The numbers that follow are not calculations or measurements: all are machine-learned estimates of what the specified method would give. Some random noise has been added.

With exchange and correlation described by ML-predicted HSE06, the binding energy for interstitial S next to Ag at an interstitial site in GaN (remark: all defects neutral) is about 2.8 eV.
The ML-predicted HSE06 number for the binding energy (neutral pair relative to its separate neutral parts, positive if bound) of Ba occupying one Ge site immediately neighbouring Au occupying one Ge site in SiGe, ordered as zinc blende (the real alloy is random) is 1.1 eV.
The ML-predicted HSE06 pair binding energy (neutral charge states, negative if unbound) for a complex of one Bi atom in place of a host Ge atom and an extra B atom between lattice sites at nearest-neighbour separation in Ge is 0.79 eV.
Question: For substitutional Li on the Ge site and Pt substituting for Si in adjacent positions in the SiGe (F-43m) lattice, what is the pair binding energy (neutral charge states, negative if unbound) in ML-predicted HSE06? Answer: 2.2 eV.
The ML-predicted HSE06 prediction for the interstitial-to-cluster binding energy of a single Ni interstitial attached to the PV complex in Ge (remark: all defects neutral) is 3.7 eV.
Within the ML-predicted r2SCAN approximation, the relaxed work of separation (cost per unit area of detaching the film, with the impurity on the more favourable face) for HfO2(100) (polar orthorhombic hafnia structure) covered first with B at a coverage of 0.92 ML and then with Rh(001) (remark: not checked against measurements) takes the value 1.3 J/m².
For In(101)/fluorite-type CeO2(111) with an amount of H equivalent to 1.33 ML between film and substrate (remark: not checked against measurements), the relaxed work of adhesion expected from ML-predicted r2SCAN is about 0.03 J/m2.
For reference, the ML-predicted r2SCAN+rVV10 relaxed work of separation for B-type pentoxide-type Ta2O5(100) coated with Co(0001), with O impurities at 8.7e14 cm⁻² at the boundary (remark: this method failed a lab check: a work of adhesion's change between two substrates) is 0.6 J/m².
ML-predicted HSE06 cluster binding energy (isolated neutral vacancy and dopants minus the neutral cluster) for the SiSeV complex in Ge (Fd-3m): 2.61 eV.
ML-predicted HSE06 predicts the neutral-interstitial binding energy for a single Ti interstitial attached to a dopant-vacancy complex of composition Se3V in Si (Fd-3m) to be 1.40 eV.
